Machine-learning estimates, not calculations

According to ML-estimated r2SCAN+rVV10, Hf3Si2(100) on a Ni3Ge(100) substrate has an interface separation energy of 5.2 J m-2. According to ML-estimated r2SCAN+rVV10, ZnGeAs2(101) on an AlAs(110) substrate has an interface separation energy of 0.9 J m-2. At the ML-estimated r2SCAN+rVV10 level, TiSe(10-10) on a Mo3Ga(100) substrate shows an interface separation energy of 2.6 J m-2. At the ML-estimated r2SCAN+rVV10 level, SrMg2Sb2(10-11) on a hexagonal Si3N4(10-10) substrate shows an interface separation energy of 1.7 J m-2. According to ML-estimated r2SCAN+rVV10, Pm-3m LaAlO3(110) on Fddd Sc2Se3(001) has an interface separation energy of 1.4 J m-2. According to ML-estimated r2SCAN+rVV10, NbC(100) on a KBr(110) substrate (remark: this method failed a lab check: work of separation) has an interface separation energy of 0.4 J m-2. According to ML-estimated r2SCAN+rVV10, CoSn(20-21) on a Sr2Si(010) substrate (remark: this method failed a lab check: work of separation) has an interface separation energy of 1.9 J m-2. At the ML-estimated r2SCAN+rVV10 level, the Y(0001)/Li3PO4(110) interface (remark: this method failed a lab check: a work of adhesion's change between two substrates) shows a work of interfacial separation per unit area of 0.8 J m-2. According to ML-estimated r2SCAN+rVV10, Ca(001) on KCl(110) (rock salt structure) (remark: this method failed a lab check: a work of adhesion's change between two substrates) has a work of interfacial separation per unit area of 0.5 J m-2. At the ML-estimated r2SCAN+rVV10 level, FePt(101) on a Ca2Pt3O8(0001) substrate (remark: this method failed a lab check: work of separation) shows an interface separation energy of 0.6 J m-2. At the ML-estimated r2SCAN+rVV10 level, Ni(111) on SiO2(111) (α-cristobalite structure) (remark: this method failed a lab check: a work of adhesion's change between two substrates) shows a work of interfacial separation per unit area of 1 J m-2. At the ML-estimated r2SCAN+rVV10 level, the V(110)/Sb2O3(100) interface (remark: this method failed a lab check: a work of adhesion's change between two substrates) shows a work of interfacial separation per unit area of 1.1 J m-2. At the ML-estimated r2SCAN+rVV10 level, α-W(100) on a MgTe(10-10) substrate (remark: this method failed a lab check: work of separation) shows an interface separation energy of 1.7 J m-2. At the ML-estimated r2SCAN+rVV10 level, Fd-3m LuRh2(100) on P63/mmc C(0001) shows an interface separation energy of 0.9 J m-2. According to ML-estimated r2SCAN+rVV10, Al(100) on a TmAu(110) substrate has an interface separation energy of 2.2 J m-2. At the ML-estimated r2SCAN+rVV10 level, Er(0001) on a TiSi2(010) (Cmcm) substrate shows an interface separation energy of 3.7 J m-2. According to ML-estimated r2SCAN+rVV10, YSi(001) on a Hf(10-10) substrate has an interface separation energy of 3 J m-2. According to ML-estimated r2SCAN+rVV10, InBi(001) on a hexagonal BN(0001) substrate (remark: this method failed a lab check: work of separation) has an interface separation energy of 0.3 J m-2. According to ML-estimated r2SCAN+rVV10, I4/mmm SrGa4(101) on P63/mcm Ti5Si3(10-10) has an interface separation energy of 3 J m-2. According to ML-estimated r2SCAN+rVV10, BaNbO3(100) on a HfIr3(110) substrate has an interface separation energy of 3.2 J m-2. At the ML-estimated r2SCAN+rVV10 level, ScAl3C3(0001) on a ZnGa2O4(111) substrate shows an interface separation energy of 4.2 J m-2. According to ML-estimated r2SCAN+rVV10, WN(0001) on a tetragonal YSi2(001) substrate has an interface separation energy of 4.3 J m-2. At the ML-estimated r2SCAN+rVV10 level, Ar(111) on a SrCaSi(001) substrate shows an interface separation energy of 0.1 J m-2. At the ML-estimated r2SCAN+rVV10 level, TiB(210) on an Ir2P(100) substrate shows an interface separation energy of 5.7 J m-2. According to ML-estimated r2SCAN+rVV10, Co2MnAl(100) on an YSi(001) substrate has an interface separation energy of 3 J m-2. According to ML-estimated r2SCAN+rVV10, VP(10-10) on a RbSmO2(0001) substrate (remark: this method failed a lab check: work of separation) has an interface separation energy of 0.4 J m-2. According to ML-estimated r2SCAN+rVV10, MoSi2(101) on a Rh(110) substrate has an interface separation energy of 5.4 J m-2. According to ML-estimated r2SCAN+rVV10, P6/mmm MgB2(10-10) on Fd-3m Ge(111) (remark: this method failed a lab check: work of separation) has an interface separation energy of 2.2 J m-2. According to ML-estimated r2SCAN+rVV10, In(101) on a SiS2(100) substrate (remark: this method failed a lab check: work of separation) has an interface separation energy of 0.2 J m-2.